These calculated values have been blurred a little, so none is exact

crystal & space group & system & theory & remark & result \\
\hline
In2O3 & Ia-3 & F migration by the interstitial mechanism, bixbyite, charge -1 & approximate DFT-r2SCAN & - & migration barrier (in all three dimensions) 1.46 eV \\
rutile germanium oxide & - & C$_\text{i}$ migration, net charge +4 & approximate DFT-r2SCAN & - & migration barrier (along [0 0 1]) 1.24 eV \\
zircon-type hafnium(IV) silicate & - & interstitial vanadium diffusion, doubly positive, unpaired electrons: 3 & approximate DFT-HSE06 & - & migration barrier (along [0 0 1]) 1.14 eV \\
garnet Y$_{3}$Al$_{5}$O$_{12}$ & - & In$_\text{i}$ migration, singly positive & approximate DFT-r2SCAN & - & migration barrier (in all three dimensions) 0 eV \\
zinc blende gallium monophosphide & - & Sn$_\text{i}$ migration, net charge 0 & approximate DFT-r2SCAN & - & migration barrier (in all three dimensions) 1.2 eV \\
anatase titanium(IV) oxide & - & nitrogen–vacancy pair moving on the oxygen sublattice, singly positive & approximate DFT-HSE06 & The lowest form's or the saddle's largest moves, in the smaller cell and then in HSE06, add up to over 0.8 Å, so HSE06's value is less sure & migration barrier (along [0 1 0]) 1.77 eV \\
wurtzite gallium mononitride & - & Ti$_\text{i}$ migration, doubly positive, unpaired electrons: 2 & approximate DFT-r2SCAN & If the spin changes on the way, to 0 unpaired electrons, the barrier in r2SCAN could be as low as 1.26 eV; If the spin changes on the way, to 0 unpaired electrons, the barrier in HSE06 could be as low as 1.52 eV & migration barrier (within the (0 0 1) plane) 2.15 eV \\
diamond-cubic carbon & - & Pd$_\text{i}$ migration, net charge 0 & approximate DFT-HSE06 & - & migration barrier (in all three dimensions) 4.5 eV \\
bixbyite scandium(III) oxide & - & N$_\text{i}$ migration, triply negative & approximate DFT-r2SCAN & In r2SCAN a form with the displaced host atom further from the guest, or the host further rearranged, lies up to 0.3 eV below the lowest compact form & migration barrier (in all three dimensions) 2.25 eV \\
zinc blende boron nitride & - & Sn$_\text{i}$ migration, doubly positive & approximate DFT-r2SCAN & - & migration barrier (in all three dimensions) 7.03 eV \\
ordered zinc blende InGaAs$_{2}$ & - & Mo$_\text{i}$ migration, doubly positive, unpaired electrons: 2 & approximate DFT-HSE06 & The search reached its limit of time before it had tried every likely hop, so a lower path is likelier than usual; If the spin changes on the way, to 4 unpaired electrons, the barrier in r2SCAN could be as low as 0.62 eV; If the spin changes on the way, to 4 unpaired electrons, the barrier in HSE06 could be as low as 0.62 eV & migration barrier (within the (0 0 1) plane) 0.62 eV \\
monoclinic hafnium dioxide & - & Be$_\text{i}$ migration, doubly positive & approximate DFT-HSE06 & - & migration barrier (along [0 0 1]) 0.51 eV \\
3C-carborundum & - & gallium–vacancy pair moving on the silicon sublattice, doubly negative, unpaired electrons: 3 & approximate DFT-r2SCAN & The lowest form has the vacancy as far from the guest as the definition allows, so they may repel, and be kept together only by the definition; If the spin changes on the way, to 1 unpaired electrons, the barrier in r2SCAN could be as low as 3.69 eV; If the spin changes on the way, to 1 unpaired electrons, the barrier in HSE06 could be as low as 3.60 eV & migration barrier (in all three dimensions) 4.23 eV \\